formula; symmetry; functional; refractive index extrapolated to infinite wavelength
Fe2VPd; Fm-3m, #225; ML-r2SCAN shifted to the HSE06 gap; 4.5